Machine-learning estimates, not calculations

crystal; functional; remark; work of separation W_sep [J m⁻²]
cadmium sulfide (110) [F-43m]/SrZrN2 (10-14) [R-3m] stack; surrogate r²SCAN+rVV10; -; 0.82
erbium (0001) [P63/mmc]/magnesium iodide (0001) [P-3m1] stack; surrogate r²SCAN+rVV10; this method failed a lab check: work of separation; 0.45
cadmium sulfide (11-20) [P63mc]/hafnium oxide (111) [P21/c] stack; surrogate r²SCAN+rVV10; -; 0.59
lead (111) [Fm-3m]/zinc metasilicate (100) [C2/c] stack; surrogate r²SCAN+rVV10; this method failed a lab check: work of separation; 0.97
V3Sb (111) [Pm-3n]/hafnium germanate (112) [I41/a] stack; surrogate r²SCAN+rVV10; this method failed a lab check: work of separation; 2.98
niobium monoboride (111)/gold (111) interface; surrogate r²SCAN+rVV10; this method has passed no lab check, and failed one on pairs that react; 2.87
pentaniobium trisilicide (101) [I4/mcm]/gallium nitride (11-20) [P63mc] stack; surrogate r²SCAN+rVV10; this method failed a lab check: work of separation; 2.83
lithium niobite (0001) [P63/mmc]/Sr4P2O (001) [I4/mmm] stack; surrogate r²SCAN+rVV10; -; 1.33
platinum (111) [Fm-3m]/copper indium sulfide (101) [I-42d] stack; surrogate r²SCAN+rVV10; this method failed a lab check: work of separation; 1.69
P63/mmc Nb4AlC3(0001) on Pm-3m VIr3(111); surrogate r²SCAN+rVV10; -; 5.53
Zr3Si (110) [P42/n]/aluminum phosphide (110) [F-43m] stack; surrogate r²SCAN+rVV10; this method failed a lab check: work of separation; 2.71
aluminum niobate (20-1) [C2/m]/samarium oxysulfide (01-11) [P-3m1] stack; surrogate r²SCAN+rVV10; -; 1.11
Mo2GaC (0001) [P63/mmc]/platinum diselenide (0001) [P-3m1] stack; surrogate r²SCAN+rVV10; -; 2.28
Pb-terminated lead titanate (100)/lanthanum (001) interface; surrogate r²SCAN+rVV10; this method failed a lab check: a work of adhesion's change between two substrates; 1.57
magnesium fluoride (100) [P42/mnm]/Gd3GaO6 (110) [Cmc21] stack; surrogate r²SCAN+rVV10; -; 0.98
tungsten monoboride (110)/indium (101) interface; surrogate r²SCAN+rVV10; this method has passed no lab check, and failed one on pairs that react; 1.87
LaGa2 (10-12) [P6/mmm]/silver (100) [Fm-3m] stack; surrogate r²SCAN+rVV10; -; 1.77
HoMg (100) [Pm-3m]/dinickel germanide (100) [Pnma] stack; surrogate r²SCAN+rVV10; -; 3.48
P63/mmc Ti2AlN(0001) on Pnma CoB(110); surrogate r²SCAN+rVV10; -; 5.31
C2/m BiSe2(10-1) on P63/m PrBr3(10-10); surrogate r²SCAN+rVV10; -; 0.29
Mo3Ga (100) [Pm-3n]/sodium lutetium sulfide (10-14) [R-3m] stack; surrogate r²SCAN+rVV10; this method failed a lab check: work of separation; 1.32
P-3m1 Pd3P2S8(0001) on P63mc InN(0001)B; surrogate r²SCAN+rVV10; -; 0.69
zirconium carbide (100) [Fm-3m]/neodymium monosulfide (100) [Fm-3m] stack; surrogate r²SCAN+rVV10; -; 1.21
Pm-3m HfIr3(111) on P3221 SiO2(10-10); surrogate r²SCAN+rVV10; this method failed a lab check: work of separation; 3.22